Surrogate-model predictions

{"compound": "polar orthorhombic HfO2", "system": "Sc on Hf's site next to W on Hf's site", "method": "ML-HSE06", "remark": "shallow levels aren't counted", "transition level above valence band (-4/-5) [eV]": 5.54}
{"compound": "4H-SiC", "system": "nearest-neighbor pair of interstitial oxygen and substitutional indium on the carbon sublattice", "method": "surrogate HSE06", "remark": "shallow levels aren't counted", "position of the -1/-3 level above the VBM [eV]": 2.94}
{"compound": "alpha-Al2O3", "space_group": "R-3c", "system": "Ag_Al-Hf_Al pair", "method": "estimated HSE06", "remark": "shallow levels aren't counted", "E(0/-1) − E_VBM [eV]": 1.75}
{"compound": "anatase TiO2", "system": "carbon substituting for titanium next to phosphorus on the titanium site", "method": "ML-HSE06", "remark": "shallow levels aren't counted", "E(+3/+2) − E_VBM [eV]": 0.54}
{"compound": "wurtzite AlN", "system": "single N vacancy directly beside the Be_i defect", "method": "ML-HSE06", "remark": "shallow levels aren't counted", "transition level above valence band (+2/+1) [eV]": 2.76}
{"compound": "bulk 2H-MoS2", "system": "Ca at a site normally held by Mo with a vacant Mo site as its nearest neighbour", "method": "ML-estimated HSE06", "remark": "shallow levels aren't counted", "thermodynamic charge transition level (0/-1) from the valence band [eV]": 0.36}
{"compound": "β-Si3N4", "space_group": "P63/m", "system": "O occupying one N site next to interstitial K", "method": "surrogate HSE06", "remark": "shallow levels aren't counted", "thermodynamic charge transition level (+2/0) from the valence band [eV]": 2.91}
{"compound": "HfZrO4", "space_group": "Pc", "system": "first-neighbour pair formed by one Cu atom in an interstitial position and Mg at a site normally held by Hf, an ordered alloy", "method": "estimated HSE06", "remark": "shallow levels aren't counted", "0/-1 thermodynamic level (from VBM) [eV]": 2.96}